Predictions of a model fitted to DFT for possibly hypothetical materials:

Calculations on Sr<sub>i</sub> in In<sub>4</sub>SrS<sub>7</sub> in Pmn2<sub>1</sub> with ML-r2SCAN with HSE06 band edges (remark: further charges may be stable) yield a (0/+) donor level above the valence band of 2.67 eV. Calculations on N<sub>B</sub> in BN in P6<sub>3</sub>/mmc with ML-hybrid DFT (HSE06) (remark: further charges may be stable) yield a (0/+) donor level above the valence band of 1.98 eV. With ML-r2SCAN+rVV10 with HSE06 band edges, we obtain for H<sub>i</sub> in Al<sub>8</sub>In<sub>3</sub>AsP<sub>12</sub> in I-4m2 (remark: further charges may be stable) a (0/+) donor level above the valence band of 0.87 eV. With ML-hybrid DFT (HSE06), we obtain for Zr vacancy in Ca2ZrSiO6 in R3m (remark: further charges may be stable) a (0/+) donor level above the valence band of 1.16 eV. With ML-DD-RSH-CAM, we obtain for V<sub>P</sub> in Cu<sub>3</sub>Cs<sub>3</sub>P<sub>2</sub> in R-3m (remark: further charges may be stable) a (0/+) donor level above the valence band of 1.98 eV. With ML-r2SCAN with HSE06 band edges, we obtain for O<sub>F</sub> in BaSiF<sub>6</sub> in R-3m (remark: further charges may be stable) a (0/+) donor level above the valence band of 1.56 eV. With ML-r2SCAN with HSE06 band edges, we obtain for Fe<sub>Mg</sub> in Mg<sub>2</sub>SrS<sub>3</sub> in P-3m1 (remark: further charges may be stable) a (0/+) donor level above the valence band of 1.23 eV. Calculations on Zn<sub>Ca</sub> in WCaBa<sub>2</sub>O<sub>6</sub> in I4/m with ML-r2SCAN with HSE06 band edges (remark: further charges may be stable) yield a (0/+) donor level above the valence band of 0.98 eV. With ML-DD-RSH-CAM, we obtain for Mg<sub>Cu</sub> in CuLiS in P6<sub>3</sub>/mmc (remark: further charges may be stable) a (0/+) donor level above the valence band of 2.53 eV. With ML-hybrid DFT (HSE06), we obtain for V<sub>F</sub> in TlRb<sub>4</sub>F<sub>5</sub> in I4 (remark: further charges may be stable) a (0/+) donor level above the valence band of 3.94 eV. Calculations on Ge<sub>B</sub> in takedaite (Ca<sub>3</sub>B<sub>2</sub>O<sub>6</sub>) with ML-hybrid DFT (HSE06) (remark: further charges may be stable) yield a (0/+) donor level above the valence band of 2.83 eV. Calculations on interstitial O in Ca8La2Cu2O13 in C2/m with ML-hybrid DFT (HSE06) (remark: further charges may be stable) yield a (0/+) donor level above the valence band of 0.39 eV.